Task: estimate the ML-r2SCAN+rVV10 with HSE06 band edges result for InPO₄(001) covered by cubic CdSe(110).
Answer: conduction band offset (CdSe relative to InPO₄) -1.95 eV

Task: estimate the ML-DFT (r2SCAN) result for Ga₂Ni₈MoPt₂Au₆ (Cmcm, No. 63).
Answer: ρ_0λ along the best axis 12.5 ×10⁻¹⁶ Ω m²